Estimates for ideal, clean interfaces

cubic YIr2 (100)/MgCu2-type YPt2 (100) interface
functional: surrogate r²SCAN+rVV10
work of separation: 5 J/m²

R-3m As(0001) on Cmcm YGe3(010)
functional: surrogate r²SCAN+rVV10
work of separation: 1.6 J/m²

RuAl(110) on SnO2(100) (rutile structure)
functional: surrogate r²SCAN+rVV10
remark: this method failed a lab check: a work of adhesion's change between two substrates
work of separation: 2.9 J/m²

Fm-3m Co2MnGe(100) on P4/nmm BaHfN2(001)
functional: surrogate r²SCAN+rVV10
remark: this method failed a lab check: work of separation
work of separation: 1.8 J/m²

rhombohedral As (0001)/β-BaO2H2 (001) interface
functional: surrogate r²SCAN+rVV10
remark: this method failed a lab check: work of separation
work of separation: 0.3 J/m²

cubic NbRuSb (110)/cubic CdS (110) interface
functional: surrogate r²SCAN+rVV10
work of separation: 1.8 J/m²

P4/nmm BiOCl(001) on Pbam Ca2SnO4(010)
functional: surrogate r²SCAN+rVV10
work of separation: 0.4 J/m²

P63/mcm Zr5Si3(0001) on P-1 Bi4O7(010)
functional: surrogate r²SCAN+rVV10
remark: this method failed a lab check: work of separation
work of separation: 5.2 J/m²